Estimates for ideal, clean interfaces

TiN(001) on SiC(10−10) (4H structure) by ML-estimated r²SCAN+rVV10 (remark: this method failed its lab check) → work of separation (WoS) 2.23 J/m^2
γ-Ni(110) on tetragonal TiAl(101) by ML-estimated r²SCAN+rVV10 → work of interfacial separation 4.94 J/m^2
hexagonal Nb$_{2}$AlC(0001) on hexagonal Na$_{3}$Sb(0001) by ML-estimated r²SCAN+rVV10 (remark: this method failed a lab check: work of separation) → work of interfacial separation 1.39 J/m^2
monoclinic TiO(20-1) on tetragonal Ba$_{2}$ZrO$_{4}$(001) by ML-estimated r²SCAN+rVV10 (remark: this method failed a lab check: work of separation) → work of interfacial separation 1.33 J/m^2
tetragonal CoSn$_{2}$(100) on WC-type ZrTe(10-10) by ML-estimated r²SCAN+rVV10 → work of interfacial separation 0.63 J/m^2
orthorhombic Sb$_{2}$S$_{3}$(100) on tetragonal Ba$_{2}$PbO$_{4}$(110) by ML-estimated r²SCAN+rVV10 → work of interfacial separation 0.53 J/m^2
face-centered cubic Au(111) on monoclinic HfZrO$_{4}$(10-2) [ferroelectric hafnia (210)] by ML-estimated r²SCAN+rVV10 (remark: this method failed a lab check: work of separation) → work of interfacial separation 0.88 J/m^2
cubic Xe(110) on monoclinic As$_{2}$Se$_{3}$(010) by ML-estimated r²SCAN+rVV10 → work of interfacial separation 0.17 J/m^2